Source of all values: a machine-learned model estimating the named method's output, not calculations or measurements. Some random noise has been added.

Turning to an interstitial Co atom in the interfacial region of amorphous La0.6Sc0.4O1.5/SiGe(001) (remark: an idealized interface; a learned potential made the glass), the ML-predicted r2SCAN segregation energy (final minus initial energy as the dopant leaves the semiconductor interior for the best interface site) amounts to -1.4 eV.
For the dopant segregation energy of C occupying one Ge site at the buried interface of Mo3Ge (A15)-covered Ge(001) (remark: an idealized interface), ML-predicted r2SCAN yields about -1.5 eV.
In the ML-predicted r2SCAN description of a single Na interstitial at the interface that Si(001) forms with NiGe (remark: an idealized interface), the segregation energy (minimum dopant energy over interface sites minus its energy within the semiconductor) is about -1.32 eV.
Method: ML-predicted r2SCAN; property: segregation energy (energy change on moving the dopant from inside the semiconductor to its most stable interface site); structure: In occupying one Si site at the Si(110) face beneath a layer of La (remark: an idealized interface); value: -1.9 eV.
This section concerns In occupying one Si site at the junction of Na and Si(001) (remark: an idealized interface), whose interface segregation energy in ML-predicted r2SCAN is about -1.6 eV.
The table lists the ML-predicted r2SCAN segregation energy per dopant atom for an interface between ScGa3 and Si(110) containing the Co interstitial (remark: an idealized interface) as about -2.4 eV.
Here the best-site segregation energy for a single Ni interstitial at the Ge(001) face beneath a layer of Ni2Si (Co2Si type) (remark: an idealized interface) is given by ML-predicted r2SCAN as -1.69 eV.
Property: segregation energy (final minus initial energy as the dopant leaves the semiconductor interior for the best interface site); system: the As_Si substitutional defect at the buried interface of amorphous HfSiO4-covered Si(001) (remark: an idealized interface; a learned potential made the glass); ML-predicted r2SCAN value: about -0.7 eV.
The entry for one C atom in place of a host Si atom at the interface of Si(001) with an overlayer of YGa6 (remark: an idealized interface) records the ML-predicted r2SCAN interface segregation energy (referenced to the dopant inside the semiconductor, negative if the best interface site attracts it) as -0.6 eV.
Density functional theory with ML-predicted r2SCAN puts the minimum segregation energy (interface minus semiconductor interior, at the most favourable site) for one Ti atom in an interstitial position at the junction of YRh5 (relaxed from COD 1523668) and Si(110) (remark: an idealized interface) at -2.56 eV.
Note on C on the Si sublattice at the boundary between Si(001) and a film of Sr (remark: an idealized interface): bulk-to-interface transfer energy (dopant energy at the best interface site minus that in the semiconductor) with ML-predicted r2SCAN is -0.5 eV.
Note on the Os (hcp)/Ge(111) heterointerface hosting the Au_i defect (remark: an idealized interface): segregation energy (final minus initial energy as the dopant leaves the semiconductor interior for the best interface site) with ML-predicted r2SCAN is -1.61 eV.
Estimated segregation energy (energy change on moving the dopant from inside the semiconductor to its most stable interface site) for interstitial N at the boundary between Si(111) and a film of V3B2 (relaxed from COD 1510850) (remark: an idealized interface) (ML-predicted r2SCAN): about -1.4 eV.
With ML-predicted r2SCAN, the energy of segregation (dopant at the optimal interface site minus dopant in the semiconductor) for the Cu/Si(001) interface with one Te atom in place of a host Si atom (remark: an idealized interface) is -1.70 eV.
